Values estimated by a neural network for real and hypothetical materials (not simulated directly).

We ran ML-r²SCAN on FeNbC (P4mm) and found that its E_f is -0.25 eV per atom. When Ca3Rh2As3 (Cmcm) is calculated with ML-r²SCAN, the predicted band-gap energy is 0.00 eV. When Sr_Y in Y2O3 (Ia-3) is calculated with ML-HSE (remark: further charges may be stable), the (0/-) level relative to the valence band maximum is 0.67 eV. When La5Zn2O6 (P63/mmc) is calculated with ML-r²SCAN, the E_f is -2.76 eV per atom. We ran ML-r²SCAN on a dilute Mo impurity in Zr (P63/mmc) and found that its enthalpy of solution from the pure element is 1.24 eV. We ran ML-r²SCAN on SrTa6O16 (Cm) and found that its predicted band-gap energy is 3.43 eV. When a MgAl3GeN5(510) slab (C2221) is calculated with ML-r²SCAN, the surface energy per unit area is 2.32 J/m^2. We ran ML-r²SCAN on amorphous In0.49Sr0.24Y0.15Ta0.12O1.5 (remark: a learned potential made the glass) and found that its static dielectric constant is 16.4.